Surrogate-model predictions

Calculations on TmAu(110) (Pm-3m) with a TiH2(101) (I4/mmm) overlayer with surrogate r2SCAN+rVV10 yield an interfacial work of separation of 1.9 J m⁻².
With surrogate r2SCAN+rVV10, we obtain for PdCoO2(01−12) (delafossite type) covered by CuAu(101) (remark: this method has passed no lab check, and failed one on pairs that react) an interfacial work of separation of 1.8 J m⁻².
With surrogate r2SCAN+rVV10, we obtain for P-3m1 SiTe2(0001) on P42/mnm MgF2(110) (remark: this method failed a lab check: work of separation) an interfacial work of separation of 0.2 J m⁻².
Calculations on Fd-3m CoCr2O4(100) on F-43m CuBr(100) with surrogate r2SCAN+rVV10 yield an interfacial work of separation of 1.1 J m⁻².
Calculations on ZnGeN2(010) (Pna21) with a MoC(11-20) (P-6m2) overlayer with surrogate r2SCAN+rVV10 (remark: this method failed a lab check: work of separation) yield an interfacial work of separation of 3 J m⁻².
With surrogate r2SCAN+rVV10, we obtain for I4/mcm Mo5Si3(110) on P63/mmc PtSn(10-10) an interfacial work of separation of 2.5 J m⁻².
With surrogate r2SCAN+rVV10, we obtain for GaSe(0001) (P-6m2) with a FeSi2(110) (Cmce) overlayer an interfacial work of separation of 0.4 J m⁻².
Calculations on Li2Se(111) (Fm-3m) with a Cr(111) (Im-3m) overlayer with surrogate r2SCAN+rVV10 (remark: this method failed a lab check: work of separation) yield an interfacial work of separation of 1.5 J m⁻².
With surrogate r2SCAN+rVV10, we obtain for MgGeP2(001) (I-42d) with a Ba2ZnO3(001) (C2/c) overlayer an interfacial work of separation of 1.4 J m⁻².
With surrogate r2SCAN+rVV10, we obtain for P-62m Pd2Ge(11-21) on Cmcm SnSe(111) (remark: this method failed a lab check: work of separation) an interfacial work of separation of 1.1 J m⁻².
Calculations on CsCl(110) (Pm-3m) with a KErS2(10-14) (R-3m) overlayer with surrogate r2SCAN+rVV10 yield an interfacial work of separation of 0.5 J m⁻².
With surrogate r2SCAN+rVV10, we obtain for YF3(001) (β-YF3 type) covered by Be(0001) (remark: this method failed a lab check: a work of adhesion's change between two substrates) an interfacial work of separation of 0.5 J m⁻².